At the ML-r²SCAN+rVV10 level, a-Al₀.₄₇Si₀.₃₁Y₀.₂₂O₀.₇₄N₀.₆₁ (remark: a learned potential made the glass) shows a Young's modulus of elasticity of 154 GPa.